Estimates from a network trained on simulations (not calculations)

formula & method & remark & electron barrier [eV] \\
\hline
Zr3Ir on diamond(110) & ML-r2SCAN with HSE06 band edges & this method failed a lab check & 4.31 \\